LaZrGe (I4/mmm), (100) slab | ML-r2SCAN meta-GGA | vacuum work function: 3.2 eV